Machine-learning estimates for real and hypothetical materials (not calculations)

We ran ML-r2SCAN+rVV10 with HSE06 band edges on the spinel ZnCr2O4 (110)/monoclinic ScAl3N4 (010) [wurtzite (11-20)] heterointerface and found that its band offset VBM(ZnCr2O4) − VBM(ScAl3N4) is -0.04 eV.
When the tetragonal AlInP2 (001) [zincblende (100)]/orthorhombic InS (100) heterointerface, fit 2 is calculated with ML-r2SCAN+rVV10 with HSE06 band edges, the band offset VBM(AlInP2) − VBM(InS) is 1.27 eV.